Surrogate-model predictions

tetragonal zirconium trialuminide (101) with an α-Al(100) overlayer was studied in ML-r2SCAN+rVV10, where its work of separation equals 2.54 J/m². Pm-3n Nb3Au(110) on Cmcm NbB(001) was studied in ML-r2SCAN+rVV10, where its work of separation equals 4.79 J/m². CsCl-type LiTl(111) with a body-centered tetragonal indium(110) overlayer was studied in ML-r2SCAN+rVV10, where its work of separation equals 1.17 J/m². Within ML-r2SCAN+rVV10, trigonal BaMg2Sb2(10-11) with a monoclinic Pt3Si(11-1) overlayer (remark: this method failed a lab check: work of separation) is found to have a work of separation of 1.74 J/m².